Machine-learning estimates for known or invented materials (not first-principles results)

When monoclinic ThEr₂S₅ (C2/m) is calculated with ML-DFT (r2SCAN), the compression modulus is 59 GPa.